Learned estimates of DFT results for real and hypothetical materials

1. tetragonal CaSi2P2 [P4_2mc, tetragonal]: ML-r²SCAN low-frequency dielectric constant 17
2. monoclinic Re7Ni8Pd2F41 [C2/c, monoclinic]: ML-r2SCAN+U and HSE06 low-frequency dielectric constant 5.7
3. trigonal Na2ZrI6 [P-31m, trigonal]: ML-r²SCAN low-frequency dielectric constant 8
4. LiCrW2O8 [P2/c]: ML-r2SCAN+U and HSE06 low-frequency dielectric constant 15
5. tetragonal Ra2Al3Si10P7 [P4/nmm, tetragonal]: ML-r²SCAN low-frequency dielectric constant 14
6. tetragonal K2PtI2Cl4 [I4/mmm, tetragonal]: ML-r2SCAN and r2SCAN+rVV10 low-frequency dielectric constant 11
7. monoclinic NaLaSiS4 [P2_1, monoclinic]: ML-r²SCAN low-frequency dielectric constant 12
8. K2Gd2B2TeO10 [P21/c]: ML-r²SCAN low-frequency dielectric constant 10
9. monoclinic SrMn4O8 [C2/m, monoclinic]: ML-r2SCAN+U and HSE06 low-frequency dielectric constant 11
10. monoclinic ScSb7(PO4)8 [Cm, monoclinic]: ML-r²SCAN low-frequency dielectric constant 17
11. monoclinic Tl6VCo4F18 [C2, monoclinic]: ML-r2SCAN+U and HSE06 low-frequency dielectric constant 16
12. orthorhombic PbIBr [Pnma, orthorhombic]: ML-r2SCAN+rVV10 and HSE06 low-frequency dielectric constant 43
13. InAl2Sb3 [Cmc21]: ML-r2SCAN and r2SCAN+rVV10 low-frequency dielectric constant 13
14. orthorhombic SbSc2IrO8 [Cmmm, orthorhombic]: ML-r2SCAN and HSE06 low-frequency dielectric constant 19
15. Sr3YAsO6 [R-3c]: ML-r²SCAN low-frequency dielectric constant 21
16. trigonal LaCoSO6 [P312, trigonal]: ML-r2SCAN+U low-frequency dielectric constant 14
17. tetragonal SrBaTi2N4 [P4mm, tetragonal]: ML-r²SCAN low-frequency dielectric constant 28
18. triclinic RbScHBP2O9 [P-1, triclinic]: ML-r²SCAN low-frequency dielectric constant 7
19. LaSbO3 [Pnma]: ML-r2SCAN+U and HSE06 low-frequency dielectric constant 19
20. triclinic C30H34O2 [P-1, triclinic]: ML-r²SCAN low-frequency dielectric constant 3.7
21. monoclinic Mg3Si2O8 [P2_1/c, monoclinic]: ML-r2SCAN+U and HSE06 low-frequency dielectric constant 5.7
22. SrCu2GeSe4 [Ama2]: ML-r²SCAN low-frequency dielectric constant 12
23. hexagonal NdBSeS2 [P6_3/mmc, hexagonal]: ML-r²SCAN low-frequency dielectric constant 12
24. orthorhombic BaHgTe2 [Pmc2_1, orthorhombic]: ML-r2SCAN and r2SCAN+rVV10 low-frequency dielectric constant 17